Estimated by a model fitted to DFT

crystal	method	work of separation [J/m²]
Pbcn Mo2C(111) on Imm2 Cu2GeTe3(010)	estimated r2SCAN+rVV10	2.22
CuAu(101) on top of TaN(10-10) [P-62m]	estimated r2SCAN+rVV10	2.94
Cu(111) on top of CoAl(110)	estimated r2SCAN+rVV10	3.58
NaMgF3(001) on top of SiGe(110)	estimated r2SCAN+rVV10	0.93
PdHg(101) on top of TiAl3(101)	estimated r2SCAN+rVV10	2.82
Nb4O5(100) on top of Cu(110)	estimated r2SCAN+rVV10	2.71
Fm-3m TiC(100) on Cmcm HfGe2(001)	estimated r2SCAN+rVV10	2.28
Cu2GeTe3(010) on top of Bi4Se3(0001)	estimated r2SCAN+rVV10	0.31